According to ML-r2SCAN+rVV10 with HSE06 band edges, Cu(001) on top of antifluorite-structured Li2O(111) has an n-SBH of 4.6 eV.
According to ML-r²SCAN, amorphous Si49Na23K15Ge13 oxide (remark: a learned potential made the glass) has a DC dielectric constant of 5.9.
At the ML-r²SCAN level, Ba9Ca3In4N6F12 (Amm2) shows an E_f of -2.5 eV per atom.
According to ML-r2SCAN+rVV10 with HSE06 band edges, Cmcm Sr2Ta2O7(010) on P-3m1 Fe2O2Se(0001) has a valence band offset Ev(Sr2Ta2O7) − Ev(Fe2O2Se) of -2.5 eV.
According to ML-HSE06, a tantalum vacancy (V(Ta)) in La2Ta3O8Se2 (Pnnm) (remark: further charges may be stable) has an E(0/1+) - E_VBM of 0.3 eV.
According to ML-r2SCAN with HSE06 band edges, antisite zinc on the strontium sublattice (Zn(Sr)) in Sr2ZnO3 (strontium zinc oxide) (Pnma) (remark: further charges may be stable) has an E(0/1+) - E_VBM of 0.7 eV.
According to ML-r²SCAN, amorphous silicon aluminum calcium oxide (Al/(Si+Al+Ca) = 0.33, Ca/(Si+Al+Ca) = 0.24) (remark: a learned potential made the glass) has a DC dielectric constant of 7.2.
At the ML-r²SCAN level, the In-Pt compound In3Pt5 (P4/mmm) shows an estimated energy band gap of 0.0 eV.
At the ML-r²SCAN level, the Rh–Ta antisite pair in Ca-Rh-Ta compound CaRh2Ta2 (I4/mmm) (charge: 0) shows a formation energy of a close antisite pair of 1.9 eV.
At the ML-r2SCAN+rVV10 level, a-Te-S (3 at.% S, balance Te) (remark: a learned potential made the glass) shows a density ρ of 5.7 g/cm3.
According to ML-r2SCAN+rVV10 with HSE06 band edges, a Ni3Sn4(001) contact to cubic SrZrO3(100) (remark: this method failed a lab check) has an n-SBH of 1.7 eV.
According to ML-r2SCAN+rVV10, TiAl(101) on top of rock salt-structured TiN(110) (remark: this method failed a lab check) has a work of separation (WoS) of 3.5 J/m².
According to ML-r²SCAN, V in W at 900 K has a Gibbs free energy of grain boundary segregation of -0.2 eV.
At the ML-r²SCAN level, the (010) facet of AgGeSnO6 (C2/c) (from the bulk band edges) shows a VBM depth below vacuum of 6.9 eV.
According to ML-r²SCAN, the Pt-Sn compound Pt7Sn (Fm-3m) has a shear modulus of 48 GPa.
According to ML-r2SCAN with HSE06 band edges, nitrogen substituting for selenium (N(Se)) in Cu2CdSiTeSe3 (Cm) (at the defect's most favorable μ limit) (remark: further charges may be stable) has a defect formation energy with EF halfway between the VBM and CBM of 2.8 eV.
According to ML-r2SCAN with HSE06's shift, amorphous As35Ge65 (remark: a learned potential made the glass; this method failed a lab check) has an estimated optical band gap (Tauc) of 0.5 eV.
According to ML-r²SCAN, the (10-14) facet of BeMgCaSeO6 (R3) has a surface energy per unit area of 1.1 J/m².
According to ML-r2SCAN with HSE06's shift, amorphous Si52Sr27B21 oxide (remark: a learned potential made the glass; this method failed a lab check) has an estimated optical band gap (Tauc) of 6.5 eV.
According to ML-r2SCAN+rVV10, a-Te-Ge-Al (31 at.% Ge and 19 at.% Al, balance Te) (remark: a learned potential made the glass) has an energy of formation of -0.1 eV per atom.
According to an ML model of a dielectric-dependent hybrid + spin-orbit coupling, β-Al0.5In0.25Ga1.25O3/β-Al0.5Ga1.5O3 on β-Al0.5In0.25Ga1.25O3(010) (remark: this method failed a lab check) has a conduction band offset Ec(β-Al0.5Ga1.5O3) − Ec(β-Al0.5In0.25Ga1.25O3) of 0.2 eV.
According to ML-r2SCAN+rVV10 with HSE06 band edges, Re(0001) on top of scheelite-structured HfGeO4(001) has an n-SBH of 2.1 eV.
At the ML-r2SCAN+D3 level, a-S-Ge-Sb (34 at.% Ge and 7 at.% Sb, balance S) (remark: a learned potential made the glass) shows an estimated band gap excluding tail states of 2.0 eV.
At the ML-r2SCAN with HSE06 band edges level, carbon substituting for tellurium (C(Te)) in Tl2Te2Se2O3 (Pbcn) (remark: further charges may be stable) shows an E(1-/0) - E_VBM of 1.0 eV.